Surrogate-model predictions for known or invented materials

At the ML-r²SCAN level, InNi2 [P-3m1] shows an imaginary permittivity ε″ at 633 nm of 13.2.
At the ML-r²SCAN level, LuTe2 [I4/mmm] shows an imaginary permittivity ε″ at 633 nm of 2.8.
At the ML-r²SCAN level, Gd2SbN [P4/nmm] shows an imaginary permittivity ε″ at 633 nm of 8.6.
At the ML-r²SCAN level, Zn5Pt2Bi [F-43m] shows an imaginary permittivity ε″ at 633 nm of 24.3.